Recall that the ML-estimated shear modulus of ScAsZnO4 is 35.7 gigapascals. Recall that the ML-estimated shear modulus of Ba0.92Ni4Sb7.77Sn4.23 is 42.7 gigapascals. Recall that the ML-estimated shear modulus of SrNi(SiO3)2 is 61 gigapascals.